Q: What does ML-r2SCAN+rVV10 shifted to the HSE06 gap give for Rb2La2UTe6 (space group C2/m)?
A: The index of refraction n for 589 nm light is 2.54.

Task: estimate the ML-r2SCAN shifted to the HSE06 gap result for K₃Fe₂PPb₃O₁₁ (space group P4̄2m, tetragonal).
Answer: index of refraction n for 589 nm light 2.10

Q: What does ML-r2SCAN shifted to the HSE06 gap give for Cs3Eu(SO4)3 (space group Cc)?
A: The index of refraction n for 589 nm light is 1.62.

Q: What does ML-r2SCAN+U shifted to the HSE06 gap give for SrV₂(Sb₂O₇)₂ (space group P1̄, triclinic)?
A: The index of refraction n for 589 nm light is 1.99.

Task: estimate the ML-r2SCAN shifted to the HSE06 gap+SOC result for AsIn₃S₆ (space group P2₁/m, monoclinic).
Answer: index of refraction n for 589 nm light 3.28

Q: What does ML-r2SCAN shifted to the HSE06 gap give for EuZr₄Sn₃B₂O₁₈ (space group Cmc2₁, orthorhombic)?
A: The index of refraction n for 589 nm light is 2.02.

Q: What does ML-r2SCAN+U shifted to the HSE06 gap give for EuFeO₃ (space group Pnma, orthorhombic)?
A: The index of refraction n for 589 nm light is 2.50.

Task: estimate the ML-r2SCAN shifted to the HSE06 gap result for K₃PaF₈ (space group I4/mmm, tetragonal).
Answer: index of refraction n for 589 nm light 1.49

Q: What does ML-r2SCAN+rVV10 shifted to the HSE06 gap give for AgPaF₆ (space group C2/m, monoclinic)?
A: The index of refraction n for 589 nm light is 1.60.

Task: estimate the ML-r2SCAN shifted to the HSE06 gap result for K₂La₂O(BO₃)₂ (space group P2₁/c, monoclinic).
Answer: index of refraction n for 589 nm light 1.78

Q: What does ML-r2SCAN+rVV10 shifted to the HSE06 gap give for YH₂Br (space group R3̄m, rhombohedral)?
A: The index of refraction n for 589 nm light is 2.43.

Task: estimate the ML-r2SCAN+rVV10 shifted to the HSE06 gap result for Gd2Bi4S9 (space group P-3c1).
Answer: index of refraction n for 589 nm light 3.59

Q: What does ML-r2SCAN+rVV10 shifted to the HSE06 gap give for Lu₇ZrSe₇Br₇Cl₄ (space group P1̄, triclinic)?
A: The index of refraction n for 589 nm light is 2.31.

Q: What does ML-r2SCAN+rVV10 shifted to the HSE06 gap give for SrEuBr2F2 (space group P4mm)?
A: The index of refraction n for 589 nm light is 1.79.

Q: What does ML-r2SCAN+rVV10 shifted to the HSE06 gap give for LiCeSeS (space group R3m, rhombohedral)?
A: The index of refraction n for 589 nm light is 2.35.

Task: estimate the ML-r2SCAN+rVV10 shifted to the HSE06 gap result for LiAgCd₂Br₆ (space group R3̄, rhombohedral).
Answer: index of refraction n for 589 nm light 2.03